{"compound": "Mn4SiO10", "space_group": "I4mm, no. 107", "method": "ML-r2SCANh", "remark": "without LO-TO splitting", "maximum zone-center phonon frequency (no LO-TO splitting) [1/cm]": 855}
{"compound": "Rb2ZnSnO4", "space_group": "P-1", "method": "ML-r2SCAN+rVV10", "remark": "without LO-TO splitting", "maximum zone-center phonon frequency (no LO-TO splitting) [1/cm]": 711}